These calculated values have been blurred a little, so none is exact

approximate HSE06 run on theta-Al2O3, H_i–Si_Al finished: transition level above valence band (+2/0) = 3.69 eV